Machine-learning estimates, not calculations

monoclinic HfO2, pair made of the Cr interstitial and a Sc atom occupying a Hf lattice site
functional: surrogate DFT-HSE06
binding energy (positive if they attract) (Fermi level at mid-gap): 0.79 eV